Predictions of a model fitted to DFT for real and hypothetical materials (not calculations)

bilayer BiSe2 | ML-r2SCAN+rVV10 (remark: this method failed a lab check) | work of separation 0.338 J/m²
double-layer NaCdPO3F(OH) | ML-r2SCAN+rVV10 (remark: this method failed a lab check) | work of separation 0.424 J/m²
double-layer VO2 | ML-r2SCAN+rVV10 (remark: this method failed a lab check) | work of separation 0.476 J/m²
double-layer Hf2SbTe2 | ML-r2SCAN+rVV10 (remark: this method failed a lab check) | work of separation 0.363 J/m²
bilayer Au2S3O10 | ML-r2SCAN+rVV10 (remark: this method failed a lab check) | work of separation 0.254 J/m²
bilayer OsTeSe4 | ML-r2SCAN+rVV10 (remark: this method failed a lab check) | work of separation 0.351 J/m²
double-layer NbTiTe4 | ML-r2SCAN+rVV10 (remark: this method failed a lab check) | work of separation 0.372 J/m²
double-layer Mg2Tl2Se5 | ML-r2SCAN+rVV10 (remark: this method failed a lab check) | work of separation 0.284 J/m²